Note: every value here is a machine-learned estimate of the named method's result; none was calculated or measured. Some random noise has been added.

Our surrogate r2SCAN+rVV10 estimate of the relaxed film-substrate work of separation for FeB-type HfSi(210) covered first with 3.8 atoms/nm² of B and then with Al3Sc(111) (remark: this method has passed no lab check, and failed one on pairs that react) is about 2.8 J/m².
Density functional theory with surrogate r2SCAN puts the relaxed film-substrate work of separation for Cu(111) in contact with RuO2(110) (rutile structure) across an interface containing 7.7e14 Mn atoms per square centimetre (remark: not checked against measurements) at about 1.9 J/m².
The surrogate r2SCAN+rVV10 data give the relaxed work of separation (impurity left on the energetically preferred surface) for Pd(111) in contact with Mo2C(101) (ζ-Fe2N structure) across an interface containing 7.1 atoms/nm² of C (remark: this method has passed no lab check, and failed one on pairs that react) as 2.3 J/m2.
Turning to an overlayer of Mo(110) on W2C(111) (ζ-Fe2N structure) with S at 3/4 monolayer coverage at the buried interface (remark: not checked against measurements), the surrogate r2SCAN relaxed separation work amounts to 1.43 J/m².
With exchange and correlation described by surrogate r2SCAN, the work of separation (relaxed, with the impurity staying on whichever surface gives the lower energy) for Ba(110) on TaN-ended ε-Fe2N-type Ta2N(10-11) with H at a dose of 7.1e14 cm^-2 between them (remark: not checked against measurements) is 1.6 J/m².
Within surrogate r2SCAN, the impurity-modified work of separation for Ir(001) on Nb2C(01-11) (anti-CdI2 structure) with F at 0.58 monolayer coverage trapped beneath the film (remark: not checked against measurements) comes to about 0.5 J/m2.
Surrogate r2SCAN predicts the interfacial work of separation (both surfaces relaxed, impurity retained by the one that binds it more strongly) for the interface between W(110) and Pd2Si(11-21) (Fe2P structure) containing 7.5e14 atoms/cm² of F (remark: not checked against measurements) to be about 0.7 J/m².
The relaxed film-substrate work of separation that surrogate r2SCAN assigns to the Ca(111)/bixbyite-type Sc2O3(110) interface after the addition of 7.3 atoms/nm² of H (remark: not checked against measurements) is 1.4 J/m2.
For the Pt(111)/GeO2(101) (rutile structure) stack with Si at an areal density of 5.4 nm^-2 between the layers (remark: this method failed a lab check: a work of adhesion's change between two substrates), the interfacial work of separation expected from surrogate r2SCAN+rVV10 is about 2.1 J/m².
The surrogate r2SCAN prediction for the relaxed separation energy per unit area of Sn(100) on Mo-ended SrMoO3(001) (cubic perovskite structure) with an amount of H equivalent to 1/3 ML trapped beneath the film (remark: not checked against measurements) is 0.45 J/m2.
For the work of adhesion (energy per area to part the interface into relaxed surfaces, leaving the impurity where the energy is lower) for the Ca(111)/Al-ended Ti2AlC(0001) (211 MAX structure) boundary decorated with H impurities at 3.1e14 cm⁻² (remark: this method has passed no lab check, and failed one on pairs that react), the surrogate r2SCAN+rVV10 value is about 1.6 J/m².
Checked the surrogate r2SCAN relaxed interfacial work of separation for a layer of Pt(111) on a substrate of PdCoO2(01-12) (delafossite structure) with a sheet density of 6.8e14 B atoms per cm² sandwiched between them (remark: not checked against measurements) and got 2.1 J/m².
The surrogate r2SCAN+rVV10 result for the interfacial work of separation (both surfaces relaxed, impurity retained by the one that binds it more strongly) of the Bi(0001)/polar orthorhombic hafnia-type HfO2(110) boundary decorated with O at an areal density of 9.6 nm^-2 (remark: this method failed a lab check: a work of adhesion's change between two substrates) is 1.21 J/m².
Based on surrogate r2SCAN+rVV10, the work of adhesion (energy per area to part the interface into relaxed surfaces, leaving the impurity where the energy is lower) for C40-type TaSi2(11-21) coated with Au(111), with 3.5e14 B atoms per square centimetre at the boundary (remark: this method has passed no lab check, and failed one on pairs that react) is estimated at about 2.8 J/m2.
